Read every value below as a machine-learned estimate of what the stated method would give, not as a calculation or measurement. Some random noise has been added.

The ML-HSE06 result for the incremental binding energy (separate cluster and interstitial minus the combined complex, all neutral) of the defect in germanium made by adding an extra Pt atom between lattice sites to a vacancy with four Mg on neighbouring lattice sites is 3.2 eV.
In this work, the pair binding energy for the Ag_Ge substitutional defect in the first coordination shell of substitutional Ba on the Si site in SiGe (remark: all defects neutral) at the ML-HSE06 level is 1.7 eV.
The ML-HSE06 prediction for the pair binding energy (neutral charge states, negative if unbound) of the first-neighbour pair formed by one Re atom in place of a host Si atom and an interstitial H atom in SiGe is about 2.0 eV.
For the capture energy (drop in energy on adding one neutral interstitial to the neutral cluster) for the defect in germanium made by adding the Au interstitial to a vacancy with two P on neighbouring lattice sites, the ML-HSE06 value is about 4.6 eV.
Modelling the 1NN complex of a single Cr interstitial with substitutional Ba in germanium with ML-HSE06, one finds that the neutral complex binding energy is 2.5 eV.
For the nearest-neighbour pair of one Y atom in place of a host Si atom and H substituting for Si in SiGe, ordered as zinc blende (the real alloy is random) (remark: all defects neutral), the pairwise binding energy expected from ML-HSE06 is about 2.2 eV.
Checked the ML-HSE06 pairing energy (isolated neutral defects minus neutral pair, positive if bound) for an extra C atom between lattice sites and the Sn-on-Ge substitution side by side in SiGe, ordered as zinc blende (the real alloy is random) and got about 0.2 eV.
Density functional theory with ML-HSE06 puts the pair stabilization energy (energy saved by combining two neutral defects into a neutral complex) for the first-neighbour pair formed by a single Mo interstitial and one Na atom in place of a host Ge atom in Ge at about 2.4 eV.
Our ML-HSE06 estimate of the neutral complex binding energy for interstitial Mo next to Mo occupying one Ge site in Ge (Fd-3m) is 1.92 eV.
The short answer is that the ML-HSE06 pair binding energy (energy of the isolated neutral defects minus that of the neutral pair) for a pair of adjacent defects in Si comprising substitutional N and a single Cu atom replacing Si is 2.21 eV.
The predicted interstitial-to-cluster binding energy for Mn at an interstitial site added to the dopant-decorated vacancy Sn3V in silicon (remark: all defects neutral), using ML-HSE06, is 2.2 eV.
Estimated interstitial detachment energy (cost of moving the added interstitial far from the cluster, all species neutral) for interstitial Cl bound to a single Te2V defect in Ge (ML-HSE06): 2.25 eV.
Note that the ML-HSE06 binding energy (neutral pair relative to its separate neutral parts, positive if bound) for interstitial vanadium with H substituting for Si as its nearest neighbour in SiGe, ordered as zinc blende (the real alloy is random) is 2.1 eV.
This section concerns one Cu atom in place of a host Si atom directly beside Ni at a site normally held by Si in SiGe, ordered as zinc blende (the real alloy is random), whose binding energy (cost of moving the two defects far apart, all species neutral) in ML-HSE06 is 0.0 eV.
With the ML-HSE06 functional, the incremental interstitial binding energy for Na at an interstitial site attached to the Te3V complex in germanium (remark: all defects neutral) works out to about 1.0 eV.
